Machine-learning estimates, not calculations

Task: estimate the surrogate DFT-HSE06 result for the Fe–F complex (FeHf–FO) in baddeleyite-type HfO2 (remark: shallow levels aren't counted).
Answer: (−/0) level relative to the valence band maximum 2.98 eV

Q: What does estimated DFT-HSE06 give for migration of the S_C–V_C pair in 3C-SiC (+2 charge state)?
A: The migration barrier is 5.21 eV.

Task: estimate the estimated DFT-HSE06 result for interstitial Cu next to interstitial H in diamond cubic Si (space group Fd-3m).
Answer: binding energy Eb (positive if bound) for neutral defects 1.68 eV

Q: What does estimated DFT-HSE06 give for the K–In complex (K_i–In_Ca) in α-CaF2?
A: The binding energy Eb (positive if bound) for neutral defects is 2.52 eV.